ML estimates for materials that may not exist.

With ML-r²SCAN+rVV10, we obtain for bilayer MgAl2Te4 (remark: this method failed a lab check) a separation work of 0.23 J/m2.

With ML-r²SCAN+rVV10 with HSE06 band edges, we obtain for a HfSiS contact to 1L-phosphorene (remark: this method failed a lab check) an electron barrier height of 0.8 eV.